# Surrogate-model predictions for possibly hypothetical materials (not first-principles results)

Ra₂Sr₂Mg₄Mn₄Ge₄C [P2/m] / ML-r2SCAN / CIELAB lightness 72
ordered In₀.₅Ga₁.₅Sc [Cmcm] / ML-r2SCAN / CIELAB lightness 79